Estimates for ideal, clean interfaces

* Ti2C(111) on top of NiSb(0001): ML-r²SCAN+rVV10 work of separation per unit area 4.4 J m-2
* TiAl(101)–rock salt-structured TaN(110) interface: ML-r²SCAN+rVV10 (remark: this method has passed no lab check, and failed one on pairs that react) interface separation energy 3.81 J m-2
* Cmcm ZrSi2(001) on Pnma GdGaO3(001): ML-r²SCAN+rVV10 (remark: this method failed a lab check: work of separation) work of separation per unit area 1.54 J m-2
* Y3Ge5(001) on top of Ti3SiC2(0001): ML-r²SCAN+rVV10 work of separation per unit area 3.43 J m-2